Surrogate-model predictions for real and hypothetical materials (not first-principles results)

With ML-r2SCAN+rVV10, we obtain for bilayer TcTeBr2 (remark: this method failed a lab check) a work of adhesion of 0.246 J/m². Calculations on MoSeO in P63mc, no. 186 with ML-r2SCAN+rVV10 yield an incompressibility of 71 GPa. With ML-r2SCAN+rVV10, we obtain for Cu2GeS3(010) on top of Sr2In2O5(100), lattice match 2 (remark: this method failed a lab check) an interfacial work of separation of 1.64 J/m². With ML-DFT-r2SCAN, we obtain for Zr in Au at 400 K a GB segregation free energy of -0.24 eV. With ML-DFT-r2SCAN, we obtain for TiPtGe in P3m1, no. 156 a shear modulus of 61 GPa. Calculations on Hf5TcSn3C in C2/c, no. 15 with ML-DFT-r2SCAN yield an αV/3 at 300 K of 8.2 ×10⁻⁶ K⁻¹. With ML-DFT-r2SCAN, we obtain for Ba3Ca4 in I4/mmm an unscreened plasma frequency of 1.72 eV. Calculations on PdCoO2(01-12) on top of NaCl(100) with ML-r2SCAN+rVV10 (remark: this method failed a lab check) yield an interfacial work of separation of 0.51 J/m². With ML-DFT-r2SCAN, we obtain for MgSc7Al2IrAu7 in P-6m2, no. 187 an unscreened plasma frequency of 2.85 eV. With ML-r2SCAN+rVV10 with HSE06 band edges, we obtain for the CuPd(110)/TiO2-terminated cubic perovskite-type BaTiO3(001) interface a Schottky barrier height for electrons of 0.25 eV. Calculations on Ge-Se glass (49 at.% Se, balance Ge) with ML-r2SCAN with HSE06's shift (remark: a learned potential made the glass; this method failed a lab check) yield an estimated Tauc bandgap Eg of 0.82 eV. Calculations on a Ta2Co contact on diamond(111) with ML-DFT-r2SCAN yield an interface energy per unit area of 3.15 J/m². Calculations on ordered KCa0.5Sr0.5Cl3(011) surface in P21/c, no. 14 with ML-r2SCAN+rVV10 yield an E_surf of 0.37 J/m². Calculations on Zr4UFe2Sn2O18 in Cm with ML-DFT-HSE06 yield an estimated band gap Eg of 3.17 eV. Calculations on Ba4SrNb12SiO37 in P-3m1 with ML-DFT-r2SCAN yield a mh* of 4.1 m_0. With ML-r2SCAN with HSE06 band edges, we obtain for the Cl_{F} defect in Na2ReF6 in P42/mnm, no. 136 (in the growth that favours it most) (remark: further charges may be stable) a defect formation enthalpy with the Fermi energy at midgap of 0.87 eV. With ML-r2SCAN+rVV10, we obtain for Mn4RuH5 in I4/m, no. 87 an incompressibility of 120 GPa. Calculations on In4Hg2Cl2F3 in Pmc21, no. 26 with ML-DFT-HSE06 yield an estimated band gap Eg of 0.00 eV. With ML-RPBE, we obtain for AgCuMgAlS4(010) surface in Pc, no. 7 a DFT-RPBE OH adsorption energy of 0.33 eV. With ML-DFT-r2SCAN, we obtain for Sr2ZnAl in Amm2, no. 38 an estimated band gap Eg of 0.00 eV. With ML-DFT-r2SCAN, we obtain for KNa2LiH4 in Cmcm a mh* of 2.53 m_0. With ML-DFT-r2SCAN, we obtain for WAu(100) surface in Fd-3m, no. 227 an E_surf of 1.73 J/m². With ML-r2SCAN+rVV10, we obtain for AgCdSI in Cm an estimated band gap Eg of 1.32 eV. With ML-DFT-r2SCAN, we obtain for amorphous La43B36Ti21 (remark: a learned potential made the glass) a formation energy E_f of -0.14 eV atom⁻¹. Calculations on a neutral O vacancy in BaPrAlTiO6 in P4mm (O-rich) with ML-DFT-r2SCAN yield a formation enthalpy of 5.94 eV. Calculations on a Mg2Er contact on β-Ga2O3(-201) with ML-DFT-r2SCAN yield an interface energy per unit area of -6.02 J/m². Calculations on Dy2IrAg in Fm-3m with ML-DFT-PBEsol yield a room-temperature resistivity of 14.6 uOhm cm. With ML-optB86b-vdW, we obtain for Nd2O2Po in P-3m1, no. 164 (remark: 4f levels left out) an estimated band gap Eg of 0.71 eV. Calculations on the Li_{In} defect in Mg3In6Ge2S14 in P21/c, no. 14 (in the growth that favours it most) with ML-r2SCAN with HSE06 band edges (remark: further charges may be stable) yield a defect formation enthalpy with the Fermi energy at midgap of 0.51 eV. With ML-r2SCAN+rVV10, we obtain for ordered Hg0.75Cd0.25S in I-42m, no. 121 an electron band mass of 0.061 m_0. With ML-r2SCAN with HSE06's shift, we obtain for amorphous Si30S9Se34Te27 (remark: a learned potential made the glass; this method failed a lab check) an estimated Tauc bandgap Eg of 1.68 eV. Calculations on a dilute Co impurity in platinum with ML-DFT-r2SCAN yield a dissolution energy from the elemental solute of -0.65 eV.